Estimated by a model fitted to DFT

formula & space group & system & theory & remark & result \\
\hline
zinc-blende ZnS & F-43m & Ag on Zn's site next to interstitial Ni & surrogate HSE06 hybrid DFT & shallow levels aren't counted & E$_c$ − ε(+/0) 2.21 eV \\
wurtzite AlN & P63mc & C on N's site next to Fe on Al's site & ML-HSE06 hybrid DFT & shallow levels aren't counted & E$_c$ − ε(+/0) 4.9 eV \\
zinc blende SiGe & - & complex of an aluminum-for-silicon substitution and an iron interstitial defect (Al$_\text{Si}$–Fe$_\text{i}$), modeled as an ordered alloy & estimated HSE06 hybrid DFT & shallow levels aren't counted & E$_c$ − ε(+/0) 1.08 eV \\
CuAu-I ordered GaInAs$_2$ & P$\bar{4}$m2 & complex of a fluorine-for-arsenic substitution and a tungsten-for-gallium substitution (F$_\text{As}$–W$_\text{Ga}$), modeled as an ordered alloy & ML-HSE06 hybrid DFT & shallow levels aren't counted & E$_c$ − ε(2+/+) 0.46 eV \\
cubic scandium sesquioxide & Ia$\bar{3}$ & complex of a cobalt interstitial defect and a nickel interstitial defect (Co$_\text{i}$–Ni$_\text{i}$) & surrogate HSE06 hybrid DFT & shallow levels aren't counted & E$_c$ − ε(5+/4+) 5.02 eV \\
baddeleyite-type hafnium(IV) oxide & - & complex of a molybdenum-for-hafnium substitution and a sulfur-for-oxygen substitution (Mo$_\text{Hf}$–S$_\text{O}$) & ML-HSE06 hybrid DFT & shallow levels aren't counted & E$_c$ − ε(3−/4−) 0.05 eV \\
beta-trisilicon tetranitride & - & complex of silicon on the nitrogen site and a tin-for-silicon substitution (Si$_\text{N}$–Sn$_\text{Si}$) & estimated HSE06 hybrid DFT & shallow levels aren't counted & E$_c$ − ε(−/3−) 0.79 eV \\